Estimates, from a fitted model

ML-estimated fundamental gap [eV]
Na0.32Li3.68SeO5 is 5.02
Ge1 K2 Li2 S4 is 3.45
Ca3YbBiO6 is 3.33
K0.5Rb0.5I is 5.71
Nd1 O3 Sr1 is 4.47
RuTe0.133Se1.767 is 0.79
B1 Nb1 O6 Sr2 is 3.74
Cl1 O1 Ta1 (Pmmn, no. 59) is 1.62
Bi1 Sb1 Se1 Te2 is 0.24
Ba0.9Mg0.1Y2Te4 is 1.46
Ge0.04TeAs0.96 is 0.72
Hg1 K10 Na3 P2 Sb3 is 0.95
Cs1.7Rb0.3ZnGe3Te8 is 1.14
Ba0.95Sr0.05Se is 3.47
Te0.2Se0.8 is 1.44
Mg1 O1 P1 Sm1 is 2.24
Ag1.96Tl0.04Se is 0.42
Ga1.5Sb0.5Se0.15 is 0.70
Pb0.9Sr0.1Te is 0.44
Mg2.82Zn0.18As2 (Fm-3m) is 1.90
C6H4S3.4Se0.6 is 2.42
In0.75Y0.25I3 is 2.50
MnCr0.08Fe1.92O4 is 1.56
La1.75Nd0.25O3 is 5.21